Machine-learning estimates, not calculations

| crystal | method | ideal work of separation (W_sep) [J m⁻²] |
|---|---|---|
| Ti3Ge(101)/Nb5Ge3(101) interface | ML-estimated r2SCAN+rVV10 | 4.2 |